FrBe4Sb3 in P4/mmm | ML-r2SCAN shifted to the HSE06 gap | n(0): 3.13
B7 F1 Fe3 O13 in F-43c | ML-r2SCAN+U shifted to the HSE06 gap | n(0): 1.69
Bi3 S7 Tl1 V1 in P6_3 | ML-r2SCAN shifted to the HSE06 gap | n(0): 3.11
Na12Co2PoO10 in P63mc | ML-r2SCAN+rVV10 shifted to the HSE06 gap | n(0): 1.81
Al1 Br1 I2 in C2/m | ML-r2SCAN+rVV10 shifted to the HSE06 gap | n(0): 1.94
C26H30Cu2N4O10 in P-1 | ML-r2SCAN+rVV10 shifted to the HSE06 gap | n(0): 1.71
O5 Se2 Sn1 in P2_1/c | ML-r2SCAN shifted to the HSE06 gap | n(0): 1.94
strontium hexafluorogermanate in Fm-3m | ML-r2SCAN shifted to the HSE06 gap | n(0): 1.370
Gd8 O13 Pb1 in P2_12_12_1 | ML-r2SCAN shifted to the HSE06 gap | n(0): 2.05
Cd1 K2 S4 Zn2 in C2/m | ML-r2SCAN+rVV10 shifted to the HSE06 gap | n(0): 2.17
potassium hexaiodorhenate in R-3 | ML-r2SCAN+rVV10 shifted to the HSE06 gap | n(0): 2.28
Cl2 Cs1 O2 P1 in Pnma | ML-r2SCAN shifted to the HSE06 gap+SOC | n(0): 1.598
GeCl2 in C2/c | ML-r2SCAN+rVV10 shifted to the HSE06 gap | n(0): 2.08
As1 O1 Sb1 Sr4 in I4mm | ML-r2SCAN+rVV10 shifted to the HSE06 gap | n(0): 2.61
Ca1 O16 Sc8 Sr2 Zn1 in P-1 | ML-r2SCAN shifted to the HSE06 gap | n(0): 1.95
Al4 Cd1 S1 Sb4 in R3m | ML-r2SCAN shifted to the HSE06 gap+SOC | n(0): 3.01
Na23Ga3Sn6F44 in P-3 | ML-r2SCAN shifted to the HSE06 gap | n(0): 1.536
As2 Mn1 O8 Zn2 in P-1 | ML-r2SCAN+U shifted to the HSE06 gap | n(0): 1.80
B2 Ni5 O10 Si1 in P1 | ML-r2SCAN+U shifted to the HSE06 gap | n(0): 1.87
Bi2 O12 Te3 in R-3 | ML-r2SCAN+U shifted to the HSE06 gap | n(0): 2.03
Ba2 Gd2 O5 in P4mm | ML-r2SCAN+rVV10 shifted to the HSE06 gap | n(0): 1.94
Al2 Ba2 S5 in C2/c | ML-r2SCAN+rVV10 shifted to the HSE06 gap | n(0): 2.11
As2 S1 Zn4 in Cmcm | ML-r2SCAN shifted to the HSE06 gap | n(0): 3.24
C13H6AuO5 in P-1 | ML-r2SCAN+rVV10 shifted to the HSE06 gap | n(0): 1.98
As2 P1 Rb2 in Fmmm | ML-r2SCAN+rVV10 shifted to the HSE06 gap | n(0): 2.58
NpH10C12S2Br4Cl2 in P3m1 | ML-r2SCAN+rVV10 shifted to the HSE06 gap | n(0): 1.94
Ba1 Br5 Na1 Tl2 in Cmc2_1 | ML-r2SCAN+rVV10 shifted to the HSE06 gap | n(0): 1.97
Ba3 O9 Pu1 U2 in C2/m | ML-r2SCAN+U shifted to the HSE06 gap | n(0): 2.09
Fe1 Mg2 O6 Sb1 in P2_1/m | ML-r2SCAN+U shifted to the HSE06 gap | n(0): 1.98
Al3 Cl20 Cs5 Rh2 in P2_1/c | ML-r2SCAN+rVV10 shifted to the HSE06 gap | n(0): 1.79
Al2 Mg3 S9 Sc2 in P-1 | ML-r2SCAN+rVV10 shifted to the HSE06 gap | n(0): 2.30
Bi1 Br6 I4 Rb5 in F-43m | ML-r2SCAN+rVV10 shifted to the HSE06 gap | n(0): 2.01